Machine-learning estimates for possibly hypothetical materials (not first-principles results):

ML-r²SCAN+rVV10 run on non-crystalline aluminum silicon titanium oxide (Al0.36Si0.33Ti0.31O1.82) (remark: a learned potential made the glass) finished: elastic modulus (E) = 97 GPa
ML-r²SCAN+rVV10 run on Ag2GeSiTe4 (Pmn21) finished: hole effective mass mh* = 0.44 mₑ
ML-DFT (r2SCAN) run on film of crystalline Ti3Hf on HfO2, with 4.5 interfacial O atoms per nm² (remark: a learned potential made the glass) finished: unrelaxed work of separation = 3.84 J/m2
ML-DFT (r2SCAN) run on TaCdPtO4F3 (P21/c), temperature: 300 finished: isotopically pure average lattice thermal conductivity at room temperature (r2SCAN, BTE) = 4.1 W/m·K
ML-hybrid DFT (HSE06) run on SrAl4O7 (strontium dialuminate) (C2/c), (001)-oriented surface, from the bulk band edges finished: ionization potential (IP) = 7.28 eV
ML-r²SCAN+rVV10 run on non-crystalline Si-Se-Ge (30 at.% Se and 23 at.% Ge, balance Si) (remark: a learned potential made the glass) finished: formation energy per atom = -0.04 eV per atom
ML-DFT (r2SCAN) run on film of AlGa on SiO2 (remark: a learned potential made the glass; this method failed a lab check) finished: effective work function = 4.06 eV
ML-DFT (r2SCAN) run on Sr3ZnRu2O9 (I4/mmm) finished: bulk elastic modulus = 153 GPa
ML-r²SCAN+rVV10 run on SrIn2Sb3Te4Se (I4/mmm) finished: bare plasma frequency ωpl = 4.62 eV
an ML model of a learned potential run on amorphous As20S66Te14 finished: dens. = 3.19 g cm⁻³
ML-DFT (r2SCAN) run on V4Ru5Ni (R-3m) finished: predicted Eg = 0.00 eV
an ML model of the study of adsorption in HSE06 (starting from r²SCAN's structures) run on Mn6NbRe2Ge4 (I4/mmm), (001)-oriented surface finished: CO adsorption energy (HSE06) = -1.43 eV
ML-DFT (r2SCAN) run on RbCuO2 (Cmcm) finished: hole effective mass mh* = 3.22 mₑ
an ML model of the study of adsorption in HSE06+D4 (starting from r²SCAN+rVV10's structures) run on CdSnP2 (cadmium tin phosphide) (I-42d), (110)-oriented surface finished: ΔE_S* (HSE06+D4) = -0.21 eV
ML-hybrid DFT (HSE06) run on Li2CuFeF7 (P21) finished: high-frequency dielectric constant = 2.28
an ML model of a dielectric-dependent hybrid + SOC run on interface of BaTiO3 with BaZr0.5Sn0.5O3, coherently strained to (001)-oriented SrTiO3 (remark: this method failed a lab check) finished: VBO (first layer relative to the second layer) = 0.86 eV
ML-r²SCAN+U and HSE06 run on Li6Cu9(PO4)8 (P-1) finished: high-frequency dielectric constant = 3.03
ML-hybrid DFT (HSE06) run on SrCaSn (Pnma), Ca-site Sm (remark: further charges may be stable; 4f levels left out) finished: ε(0/+1) − Ev = 0.66 eV
ML-r²SCAN with HSE06 band edges run on NaBeN (P21/c), antisite Na on the Be sublattice (remark: further charges may be stable) finished: ε(−1/0) − Ev = 1.42 eV
ML-DFT (r2SCAN) run on Mn5Ge2 (Ibam), neutral missing Mn atom, Mn-rich limit finished: energy of formation = 0.70 eV
ML-DFT (r2SCAN) run on HgAlSbTe (Pmn21) finished: ε_elec from r2SCAN = 11.3
ML-r²SCANh run on AgCu3I4 (I-42m) (remark: without LO-TO splitting) finished: ω_max(Γ) = 151 cm-1
ML-r²SCAN+rVV10 run on CaFeC6O6N3·4H2O (P2/c) finished: ΔHf = -1.01 eV per atom
ML-r²SCAN+rVV10 run on Cs3Bi2Ta3O12 (P21/m) finished: predicted Eg = 3.28 eV
ML-DFT (r2SCAN) run on MgZn2WO6 (R3) finished: electron band mass = 1.80 mₑ
ML-hybrid DFT (HSE06) run on SrSbBr (C2/m) finished: predicted Eg = 0.18 eV
ML-r²SCAN+rVV10 run on non-crystalline calcium magnesium tin oxide (Ca0.6Mg0.22Sn0.18O1.18) (remark: a learned potential made the glass) finished: elastic modulus (E) = 88 GPa
ML-DFT (r2SCAN) run on AcLaAg2O6 (I-4m2) finished: predicted Eg = 0.99 eV
ML-r²SCAN+rVV10 run on NpNb6Ga2Si3 (Cm) finished: rigidity modulus = 92 GPa
ML-DFT (r2SCAN) run on Ce2InGe2 (P4/mbm) finished: room-temperature resistivity = 77 μΩ·cm
ML-DFT (PBEsol) run on NaLiNb2Fe2P4Os2 (Cm) finished: bulk elastic modulus = 161 GPa
ML-DD-RSH-CAM run on Be2ZnSe3 (Cc), missing Se atom (remark: further charges may be stable) finished: ε(−1/0) − Ev = 3.10 eV